Rough figures, taken from calculations and perturbed at random

We ran approximate r2SCAN on the He interstitial in WC-type TaN and found that its migration barrier (along [0 0 1]) is 0.97 eV.
When Ge on Si's site next to interstitial C in 4H-SiC (P63mc) is calculated with approximate HSE06, the location of ε(0/-1) above the valence band edge is 2.69 eV.
When the Nb_Hf-Si_Hf complex in m-HfO2 is calculated with approximate HSE06, the transition level for +2/+1 relative to the VBM is 0.43 eV.
We ran approximate HSE06 on B on Si's site next to a vacancy of O in orthorhombic Si2N2O and found that its binding energy (positive if they attract) (B_Si(0) + v_O(0) → B_Si–v_O(0)) is 2.85 eV.
When the Y_Al substitutional defect directly beside C on the N sublattice in wurtzite AlN (P63mc) is calculated with approximate HSE06 (remark: C_N–Y_Al(+4) may not be converged), the transition level for +4/+3 relative to the VBM is 0.53 eV.
When O_N–V_N pair in rock-salt ZrN is calculated with approximate r2SCAN, the long-range migration barrier (in all three dimensions) is 3.65 eV.
When Be on C's site next to P on C's site in C (Fd-3m) is calculated with approximate HSE06, the neutral complex dissociation energy is 5.24 eV.
When La on Hf's site next to Ti on Hf's site in Hf0.5Zr0.5O2 in hafnia's polar orthorhombic form, with Hf and Zr in alternate (001) planes is calculated with approximate HSE06 (remark: the host may rearrange around La_Hf–Ti_Hf(+1); the host may rearrange around La_Hf(+1)), the binding energy for La_Hf(+1) + Ti_Hf(0) → La_Hf–Ti_Hf(+1) is 0.17 eV.
We ran approximate HSE06 on a Mg atom occupying a B site next to Si substituting for B in bulk hexagonal BN and found that its position of the +1/0 level above the VBM is 0.89 eV.
We ran approximate HSE06 on Sn on Ga's site next to interstitial H in crystalline InGaZnO4, with Ga and Zn ordered in rows and found that its binding energy with pair and constituents neutral is -0.02 eV.
We ran approximate HSE06 on C on O's site next to Ge on Al's site in α-Al2O3 (R-3c) (remark: C_O–Ge_Al(+7) can rearrange into a lower defect; C_O–Ge_Al(+7) is lower with its parts further apart; C_O–Ge_Al(+7) may not be converged; C_O–Ge_Al(+5) may not be converged; the host may rearrange around C_O–Ge_Al(+7)) and found that its +7/+5 charge-state transition energy above the VBM is 0.51 eV.
When Si_Zn with a neighbouring V_Zn with charge 0 in ZnO (wurtzite) is calculated with approximate HSE06, the migration barrier (within the (0 0 1) plane) is 2.44 eV.